Estimates for ideal, clean interfaces

- Ir₃Ge₇(110) [Im-3m]/Ni₃P(110) [I-4] stack: surrogate r2SCAN+rVV10 ideal work of separation (W_sep) 2.3 J/m²
- SrPd₅(10-10) [P6/mmm]/TmMg(100) [Pm-3m] stack: surrogate r2SCAN+rVV10 ideal work of separation (W_sep) 4.33 J/m²
- Ta₂Te₃(20-1) [C2/m]/PtTe(0001) [R-3m] stack: surrogate r2SCAN+rVV10 ideal work of separation (W_sep) 0.35 J/m²
- Co₂B(211) [I4/mcm]/TiN(100) [Fm-3m] stack: surrogate r2SCAN+rVV10 ideal work of separation (W_sep) 2.23 J/m²
- Cu(111) on TiSi(210) (FeB structure): surrogate r2SCAN+rVV10 (remark: this method has passed no lab check, and failed one on pairs that react) separation work 2.88 J/m²
- FeAl₆(001) [Cmcm]/Fe(110) [Im-3m] stack: surrogate r2SCAN+rVV10 ideal work of separation (W_sep) 4.05 J/m²
- FePt(101) [P4/mmm]/CaTi₂O₄(021) [Cmcm] stack: surrogate r2SCAN+rVV10 ideal work of separation (W_sep) 3.36 J/m²
- Ti₅Al₂C₃(0001) [R-3m]/TaC(100) [Fm-3m] stack: surrogate r2SCAN+rVV10 ideal work of separation (W_sep) 3.77 J/m²
- Sc₃InN(110) [Pm-3m]/LaZn(110) [Pm-3m] stack: surrogate r2SCAN+rVV10 ideal work of separation (W_sep) 2.27 J/m²
- NbGa₃(001) [I4/mmm]/RbI(110) [Fm-3m] stack: surrogate r2SCAN+rVV10 (remark: this method failed a lab check: work of separation) ideal work of separation (W_sep) 0.42 J/m²
- TiAl(101) on RhSi(110) (FeSi structure): surrogate r2SCAN+rVV10 (remark: this method has passed no lab check, and failed one on pairs that react) separation work 3.26 J/m²
- Pm-3m NdZn(110) on Pna21 ZnGeN2(010): surrogate r2SCAN+rVV10 (remark: this method failed a lab check: work of separation) ideal work of separation (W_sep) 2.41 J/m²
- HfSi(001) [Pnma]/YbHg(110) [Pm-3m] stack: surrogate r2SCAN+rVV10 ideal work of separation (W_sep) 2.04 J/m²
- P-3m1 Ho2O2Se(0001) on Fm-3m Rb2Te(111): surrogate r2SCAN+rVV10 ideal work of separation (W_sep) 0.18 J/m²
- Cu(100) [Fm-3m]/Cr₃C₂(101) [Pnma] stack: surrogate r2SCAN+rVV10 ideal work of separation (W_sep) 3.39 J/m²
- CuAu(001) [P4/mmm]/Cu₃Au(100) [Pm-3m] stack: surrogate r2SCAN+rVV10 ideal work of separation (W_sep) 3.48 J/m²
- ScPt(110) [Pm-3m]/Ni₃Se₂(10-11) [R32] stack: surrogate r2SCAN+rVV10 ideal work of separation (W_sep) 1.88 J/m²
- TiRe(100) [Pm-3m]/ScGe₂(010) [Cmcm] stack: surrogate r2SCAN+rVV10 ideal work of separation (W_sep) 4.29 J/m²
- Ti₂Se(100) [Pnnm]/CdS(110) [F-43m] stack: surrogate r2SCAN+rVV10 (remark: this method failed a lab check: work of separation) ideal work of separation (W_sep) 2.13 J/m²
- NbN(100) [Fm-3m]/SmRh(100) [Pm-3m] stack: surrogate r2SCAN+rVV10 ideal work of separation (W_sep) 2.88 J/m²
- YCrO₃(001) [Pnma]/LiCoO₂(0001) [R-3m] stack: surrogate r2SCAN+rVV10 ideal work of separation (W_sep) 0.91 J/m²
- ZnCr₂O₄(110) [Fd-3m]/ZnSe(110) [F-43m] stack: surrogate r2SCAN+rVV10 ideal work of separation (W_sep) 1.11 J/m²
- InOF(011) [Fddd]/GeTe(111) [Fm-3m] stack: surrogate r2SCAN+rVV10 ideal work of separation (W_sep) 0.61 J/m²
- R-3c Ti2O3(0001) on Pm-3m LuMg(100): surrogate r2SCAN+rVV10 ideal work of separation (W_sep) 2.54 J/m²
- Pd₂Si(11-21) [P-62m]/Ta₄AlC₃(0001) [P6₃/mmc] stack: surrogate r2SCAN+rVV10 ideal work of separation (W_sep) 4.01 J/m²
- NiBr₂(0001) [R-3m]/P(010) [Cmce] stack: surrogate r2SCAN+rVV10 ideal work of separation (W_sep) 0.26 J/m²
- MgAl₂O₄(110) [Fd-3m]/SiS₂(010) [Ibam] stack: surrogate r2SCAN+rVV10 ideal work of separation (W_sep) 0.33 J/m²
- V₂C(010) [Pbcn]/AlN(10-10) [P6₃mc] stack: surrogate r2SCAN+rVV10 (remark: this method failed a lab check: work of separation) ideal work of separation (W_sep) 3.61 J/m²
- Zr₅Te₄(110) [I4/m]/CaIn₂P₂(10-12) [P6₃/mmc] stack: surrogate r2SCAN+rVV10 (remark: this method failed a lab check: work of separation) ideal work of separation (W_sep) 0.96 J/m²
- VB₂(10-11) [P6/mmm]/Ni₃Sn₄(001) [C2/m] stack: surrogate r2SCAN+rVV10 ideal work of separation (W_sep) 2.23 J/m²
- NiGe(001) [Pnma]/Ta₂O₅(110) [C2/c] stack: surrogate r2SCAN+rVV10 (remark: this method failed a lab check: work of separation) ideal work of separation (W_sep) 1.18 J/m²
- Fm-3m TbAs(100) on P6/mmm SrAg5(0001): surrogate r2SCAN+rVV10 ideal work of separation (W_sep) 1.46 J/m²